Surrogate-model predictions

- wurtzite ZnO (space group P63mc), Cu_Zn substitutional defect with a single Cu atom replacing Zn as its nearest neighbour: estimated HSE06 (remark: shallow levels aren't counted) ε(0/-1) measured down from the conduction band edge 0.03 eV
- diamond cubic Si (space group Fd-3m), Se_Si-Co_i complex: ML-predicted HSE06 (remark: shallow levels aren't counted) transition level below conduction band (+2/+1) 1.02 eV
- 4H-SiC (space group P63mc), nearest-neighbor pair of Pt at a C site and Ge in place of one Si atom: surrogate HSE06 (remark: shallow levels aren't counted) charge transition level (-1/-2) below the conduction band minimum 0.19 eV
- cubic Sc2O3 (space group Ia-3), Zr on Sc's site next to interstitial vanadium (V, which isn't a vacancy): ML-predicted DFT-HSE06 (remark: shallow levels aren't counted) (0/1-) charge transition level below the CBM 0.6 eV
- θ-Al2O3, Ge at a site normally held by Al immediately neighbouring an interstitial Be atom: ML-HSE06 (remark: shallow levels aren't counted) E_C − ε(+3/+1) 3.06 eV
- β-Ga2O3, zinc on the gallium site paired with a Cu_i interstitial: ML-estimated HSE06 (remark: shallow levels aren't counted) depth of the +2/+1 level below the CBM 3.84 eV
- polar orthorhombic HfO2, nearest-neighbor pair of Ta replacing a Hf atom and substitutional Ca on the Hf sublattice: ML-estimated HSE06 (remark: shallow levels aren't counted) E_C − ε(+1/-1) 5.05 eV
- rhombohedral perovskite LaAlO3, substitutional Nb on the La sublattice paired with Sc replacing an Al atom: ML-estimated HSE06 (remark: shallow levels aren't counted) energy of the 0/-1 transition below the conduction band bottom 0.38 eV
- zinc-blende GaP, Ca on Ga's site next to interstitial N: estimated HSE06 (remark: shallow levels aren't counted) distance of the -1/-2 level below the conduction band 0.68 eV
- beta-Si3N4, extra Fe atom between lattice sites as a nearest neighbour of Ge on the Si sublattice: surrogate HSE06 (remark: shallow levels aren't counted) CBM-referenced depth of ε(-1/-2) 1.04 eV
- monoclinic ZrO2, K atom at an interstitial site next to interstitial Li: ML-HSE06 (remark: shallow levels aren't counted) +2/0 transition level relative to the CBM (downward) 0.41 eV
- zinc-blende InP, nearest-neighbor pair of N on the P site and Mo at an In site: estimated HSE06 (remark: shallow levels aren't counted) transition level below conduction band (+1/0) 0.28 eV
- wurtzite GaN, one F atom in place of a host N atom paired with Ta occupying one Ga site at nearest-neighbour distance: ML-estimated HSE06 (remark: shallow levels aren't counted) CBM-referenced depth of ε(+2/+1) 0.77 eV
- α-quartz SiO2, Ca on Si's site next to Na on Si's site: ML-estimated HSE06 (remark: shallow levels aren't counted) transition level below conduction band (-1/-2) 3.83 eV
- bixbyite In2O3, Sr_In substitution paired with an yttrium atom occupying an indium site: ML-predicted HSE06 (remark: shallow levels aren't counted) +1/0 level below the conduction band minimum 2.15 eV
- zinc-blende GaAs, Li_Ga-Y_Ga complex: estimated HSE06 (remark: shallow levels aren't counted) depth of the 0/-1 level below the CBM 1.18 eV
- zinc-blende AlAs, substitutional Zn on the Al site next to Nb substituting for Al: ML-estimated HSE06 (remark: shallow levels aren't counted) distance of the 0/-1 level below the conduction band 0.6 eV
- fluorite CaF2, Be_Ca-In_Ca complex: ML-predicted HSE06 (remark: shallow levels aren't counted) distance of the +2/+1 level below the conduction band 8.52 eV
- germanium, complex of Ni on the Ge site and interstitial N: ML-estimated HSE06 (remark: shallow levels aren't counted) depth of the +1/0 level below the CBM 0.56 eV
- 2H-MoS2 (space group P63/mmc), nearest-neighbor pair of a Ga atom occupying a Mo site and a Cl_S substitution: ML-estimated HSE06 (remark: shallow levels aren't counted) CBM-referenced depth of ε(-1/-2) 0.57 eV